Estimated by a model fitted to DFT

We ran estimated r2SCAN+rVV10 on Fm-3m Ag(111) on P63/mcm Sc5Ge3(10-10) and found that its work per unit area to separate the interface into two free surfaces is 2.29 J/m^2.
We ran estimated r2SCAN+rVV10 on a Pnma CoB(110)/I4/mmm In(110) stack and found that its work per unit area to separate the interface into two free surfaces is 2.54 J/m^2.
We ran estimated r2SCAN+rVV10 on Pm-3m NdCd(111) on P-3m1 Ge2As2Te5(0001) (remark: this method failed a lab check: work of separation) and found that its work per unit area to separate the interface into two free surfaces is 2.02 J/m^2.
When RuAl(110) on TiSi2(010) (C49 structure) is calculated with estimated r2SCAN+rVV10 (remark: this method has passed no lab check, and failed one on pairs that react), the reversible work per unit area to separate the interface into two free surfaces is 4.09 J/m^2.
When a Pnma IrGe(001)/I4_1md NbP(001) stack is calculated with estimated r2SCAN+rVV10, the work per unit area to separate the interface into two free surfaces is 3.79 J/m^2.
When a Fm-3m ZrO2(110)/I4/mmm KAgO(110) stack is calculated with estimated r2SCAN+rVV10, the work per unit area to separate the interface into two free surfaces is 1.34 J/m^2.
We ran estimated r2SCAN+rVV10 on a Pm-3m RuAl(111)/R-3 BiI3(01-12) stack (remark: this method failed a lab check: work of separation) and found that its work per unit area to separate the interface into two free surfaces is 2.29 J/m^2.
We ran estimated r2SCAN+rVV10 on an I4/mcm Nb5Si3(110)/Pm-3m YAg(110) stack and found that its work per unit area to separate the interface into two free surfaces is 2.91 J/m^2.